Machine-learning estimates for real and hypothetical materials (not calculations)

At the ML-r2SCAN+rVV10 level, Mg<sub>8</sub>Zn<sub>5</sub>Hg<sub>2</sub>Te<sub>3</sub>Se<sub>12</sub> (P3m1) shows a bulk modulus B of 54 GPa.
At the ML-r2SCAN level, 3C-SiC(001) contacted by CaGe<sub>2</sub> shows an interfacial energy of 1.51 J m⁻².